# A fitted model's guesses (not calculations)

Fr2Cu3SnF12 [R-3m] was studied in ML-DFT-r2SCAN, where its conduction-band effective mass equals 4 m_e.

Within ML-r2SCAN with HSE06 band edges, a film of NbPt₂ on β-Ga₂O₃(010) (remark: this method failed a lab check) is found to have a ΦBn of 0.5 eV.

Within ML-DFT-r2SCAN, the (10-1) surface of SbVO5 [P21/c] is found to have a surface energy σ of 0.9 J m⁻².

Rb2SeS2 [Cmc21] (at 300 K) was studied in ML-r2SCAN+rVV10, where its lattice thermal conductivity without isotope scattering equals 0.9 W m-1 K-1.

monoclinic C₈H₃BrO₃ [Pc, No. 7] was studied in ML-r2SCAN+rVV10, where its conduction-band effective mass equals 5 m_e.

Within ML-DFT-r2SCAN, a neutral copper-site vacancy (VCu) in tetragonal Y₅Cu₂Bi [I4/mcm, No. 140] (Cu-rich) is found to have a defect formation enthalpy ΔHf of 1.1 eV.

Within ML-r2SCAN+rVV10 with HSE06 band edges, the DyH₂(110)/MgRh₂O₄(100) contact (remark: this method failed a lab check; 4f levels left out) is found to have a ΦBn of 1.6 eV.

ZrMg deposited on a-Al₂O₃ was studied in ML-DFT-r2SCAN (remark: a learned potential made the glass), where its unrelaxed Wad equals 1.9 J m⁻².